CsU₂O₆ (#74) by ML-hybrid DFT (HSE06) → reflectance below the gap 0.105
BaSe₄O₁₃ (#15) by ML-DFT (r2SCAN) → reflectance below the gap 0.0636
Ni4V2O9 (P3m1) by ML-hybrid DFT (HSE06) → reflectance below the gap 0.152
LuFeF₅ (#15) by ML-hybrid DFT (HSE06) → reflectance below the gap 0.0359
Ca₁₂Si₇SnAs₁₆ (#43) by ML-r²SCAN and r²SCAN+rVV10 → reflectance below the gap 0.259
CsSi₃O₆(OH) (#19) by ML-DFT (r2SCAN) → reflectance below the gap 0.0440
Tl2NpO4 (P212121) by ML-DFT (r2SCAN) → reflectance below the gap 0.161
Er2Ge2O7 (P41212) by ML-hybrid DFT (HSE06) → reflectance below the gap 0.085
HgLaAgS₂Se (#63) by ML-r²SCAN and r²SCAN+rVV10 → reflectance below the gap 0.207
ThMn₃BeCl₆O₂F₄ (#148) by ML-r²SCAN and HSE06 → reflectance below the gap 0.072
Rb₂Ti(IO₃)₆ (#148) by ML-hybrid DFT (HSE06) → reflectance below the gap 0.104
TaAl₂VCoO₈ (#146) by ML-r²SCAN+U and HSE06 → reflectance below the gap 0.120
Na₂Si₃B₂Te₂O₁₄ (#186) by ML-hybrid DFT (HSE06) → reflectance below the gap 0.071
Sc₄AlN₅ (#31) by ML-hybrid DFT (HSE06) → reflectance below the gap 0.199
NiMn₄O₅ (#87) by ML-r²SCAN+U and HSE06 → reflectance below the gap 0.140
SrLaInO₄ (#14) by ML-hybrid DFT (HSE06) → reflectance below the gap 0.105
Be2Zn2Si3CN8 (P1) by ML-DFT (r2SCAN) → reflectance below the gap 0.126
TiCuO₂ (#12) by ML-hybrid DFT (HSE06) → reflectance below the gap 0.190
Mg₂ThTe₄ (#62) by ML-DFT (r2SCAN) → reflectance below the gap 0.252
FeAuO₂ (#11) by ML-hybrid DFT (HSE06) → reflectance below the gap 0.227
Sr₃NiIrO₆ (#8) by ML-hybrid DFT (HSE06) → reflectance below the gap 0.133
Ca₂EuSbO₆ (#14) by ML-r²SCAN and HSE06 → reflectance below the gap 0.098
SrRaTa2O7 (Immm) by ML-DFT (r2SCAN) → reflectance below the gap 0.121
rubidium permanganate (RbMnO₄) (#62) by ML-DFT (r2SCAN) → reflectance below the gap 0.0651
Ba₃Ta₂O₈ (#166) by ML-hybrid DFT (HSE06) → reflectance below the gap 0.085
Rb₂Sr₈Te₉ (#166) by ML-hybrid DFT (HSE06) → reflectance below the gap 0.140
PbTi₄(PO₄)₆ (#148) by ML-DFT (r2SCAN) → reflectance below the gap 0.099
BaMn₂PN (#63) by ML-r²SCAN and HSE06 → reflectance below the gap 0.276
Zn₄HfN₄ (#13) by ML-hybrid DFT (HSE06) → reflectance below the gap 0.186
RaF4 (P21/m) by ML-DFT (r2SCAN) → reflectance below the gap 0.105
Zn4Zr2O9 (C2/c) by ML-r²SCAN+U and HSE06 → reflectance below the gap 0.110
MgSiO3 (Pbcn) by ML-hybrid DFT (HSE06) → reflectance below the gap 0.0559